Surrogate-model predictions

We ran ML-estimated r2SCAN+rVV10 on P63/mmc Ru(10-11) on Fm-3m TaC(100) and found that its interfacial work of separation is 3.67 J/m2.

We ran ML-estimated r2SCAN+rVV10 on P-3m1 HfS2(0001) covered by Fm-3m KCl(110) and found that its interfacial work of separation is 0.21 J/m2.

When Pm-3m LaPb3(100) covered by Fm-3m Pt(111) is calculated with ML-estimated r2SCAN+rVV10, the interfacial work of separation is 3.45 J/m2.

We ran ML-estimated r2SCAN+rVV10 on I4/mcm CoSn2(110) covered by Cmcm TaB(111) and found that its interfacial work of separation is 3 J/m2.

We ran ML-estimated r2SCAN+rVV10 on Fm-3m MgSe(100) covered by P6_3mc ZnO(10-10) and found that its interfacial work of separation is 0.89 J/m2.

We ran ML-estimated r2SCAN+rVV10 on Fm-3m BaF2(110) covered by P6_3/mmc C(0001) (remark: this method failed a lab check: work of separation) and found that its interfacial work of separation is 0.28 J/m2.

We ran ML-estimated r2SCAN+rVV10 on Pm-3m LaAlO3(110) covered by I4_1/a BaMoO4(101) and found that its interfacial work of separation is 1.03 J/m2.

We ran ML-estimated r2SCAN+rVV10 on Pm-3m ScRh3(111) covered by R-3m SrSn2As2(0001) and found that its interfacial work of separation is 1.95 J/m2.

When Pm-3m TmAu(110) covered by Pnma HfSi(210) is calculated with ML-estimated r2SCAN+rVV10, the interfacial work of separation is 2.44 J/m2.

We ran ML-estimated r2SCAN+rVV10 on P4_2/mnm GeO2(100) covered by P4/nmm ThOTe(001) and found that its interfacial work of separation is 0.25 J/m2.

We ran ML-estimated r2SCAN+rVV10 on α-cristobalite-structured SiO2(001) covered by Pd(001) (remark: this method failed a lab check: a work of adhesion's change between two substrates) and found that its interfacial work of separation is 1.7 J/m2.

When P4/nmm CaHBr(001) covered by P-62m NaO(10-10) is calculated with ML-estimated r2SCAN+rVV10, the interfacial work of separation is 0.33 J/m2.

When Immm Na2PtO2(011) on Pmn21 Cu2ZnSiS4(110) is calculated with ML-estimated r2SCAN+rVV10, the interfacial work of separation is 0.52 J/m2.

We ran ML-estimated r2SCAN+rVV10 on P6/mmm TaB2(10-11) on P63/mmc Li3As(0001) (remark: this method failed a lab check: work of separation) and found that its interfacial work of separation is 1.18 J/m2.

We ran ML-estimated r2SCAN+rVV10 on P-3m1 SrMg2N2(10-11) on R3m InSe(0001) and found that its interfacial work of separation is 0.44 J/m2.

We ran ML-estimated r2SCAN+rVV10 on Fm-3m Co2MnGa(100) covered by I4/mcm CuAl2(101) and found that its interfacial work of separation is 3.97 J/m2.